barium lanthanum protactinium arsenide (Ba₂LaPaAs₄) in Amm2 was studied in ML-r2SCAN, where its Eg (r2SCAN, no SOC) equals 0.57 eV. Within ML-r2SCAN, Rb3SbS3 in P213 is found to have an Eg (r2SCAN, no SOC) of 3.11 eV. GeS in R3m was studied in ML-r2SCAN, where its Eg (r2SCAN, no SOC) equals 0.56 eV. Within ML-r2SCAN, Cs₁₂CaCeAs₃Br₉ in C2/c is found to have an Eg (r2SCAN, no SOC) of 0.67 eV.